Q: What does ML-r²SCAN+rVV10 give for the MnS7Sc4 (100) surface in Cm (from the bulk band edges)?
A: The E_vac − E_VBM is 5.6 eV.

Task: estimate the ML-r²SCAN with HSE06 band edges result for interstitial H in SiO2 in C2221 (in the growth that favours it most) (remark: further charges may be stable).
Answer: E_form (EF at midgap) 1.9 eV

Task: estimate the ML-DFT (r2SCAN) result for AlGeO5Sc in Cm.
Answer: high-frequency dielectric constant 3.6

Task: estimate the ML-r²SCAN with HSE06 band edges result for a Pd3B/InGaAs2(001) stack (remark: this method failed a lab check).
Answer: Schottky barrier height for electrons 0.1 eV

Task: estimate the ML-DFT (r2SCAN) result for C8Si7V in Fm-3m (remark: without LO-TO splitting).
Answer: highest-frequency Γ mode without LO–TO splitting 893 cm-1

Q: What does ML-r²SCAN+rVV10 with HSE06 band edges give for SrO2(001)/BeTe(110)?
A: The valence band lineup (film measured from the substrate) is -0.9 eV.

Q: What does ML-r²SCAN with HSE06 band edges give for the V_Li defect in LiMgO2Rb in C2/m (remark: further charges may be stable)?
A: The acceptor ionization energy (−1/0) is 1.5 eV.

Task: estimate the ML-r²SCAN+rVV10 result for Si0.57Ge0.22La0.21OxNy glass (N/(N+O) = 0.5) (remark: a learned potential made the glass).
Answer: mass per unit volume 4.2 g/cc